## LaAcO2(O2) (Cm, monoclinic)
ML-r²SCAN results
shear modulus: 47 GPa

## a-SiO2–crystalline Fe3Tc interface
ML-r²SCAN results
remark: a learned potential made the glass
unrelaxed work of separation: 1.4 J/m²

## Pr2Pt2O7 (P-1, triclinic)
ML-r²SCAN results
remark: without LO-TO splitting
highest zone-center phonon frequency: 677 cm-1

## MgHgPtO4 (P-3m1, trigonal)
ML-r²SCAN results
predicted band gap: 1.3 eV

## Na2Ba2ScB3N6 (Fmmm, orthorhombic)
ML-HSE06 results
predicted band gap: 2.8 eV

## MgIn6O4(VO4)4 (P-1)
ML-r²SCAN results
static dielectric constant: 12

## largely disordered HfRu on amorphous Al2O3
ML-r²SCAN results
remark: a learned potential made the glass
unrelaxed work of separation: 3.8 J/m²

## Cu2ZnSnS4(100) (I-4) with a GeO2(110) (P42/mnm) overlayer
ML-r2SCAN+rVV10 results
remark: this method failed a lab check
work of separation: 0.9 J/m²

## Li3Fe2Br2F5 (P2/c)
ML-r2SCAN+U results
hole mass: 18 m_e

## Y3AlTe6 (I41/amd), (105) surface, from the bulk band edges
ML-r2SCAN+rVV10 results
ionization energy: 5.5 eV

## Ni3PdSn4 (P21/m, monoclinic)
ML-r²SCAN results
shear modulus: 49 GPa

## Ge5OSe4 (C2)
ML-r2SCAN+rVV10 results
bulk modulus: 28 GPa

## SrMg2F6 (P42/mnm)
ML-r²SCAN results
electronic permittivity: 2.0

## PrPdGa2 (Cmcm, orthorhombic), (021) face
ML-r²SCAN results
work function: 3.3 eV

## Rb3Ga9In3Sn8 (P-6m2, hexagonal)
ML-r2SCAN+rVV10 results
bulk modulus: 39 GPa

## NiGeO2 (P21, monoclinic)
ML-r2SCAN+U+rVV10 results
mean electron effective mass: 2.5 m_e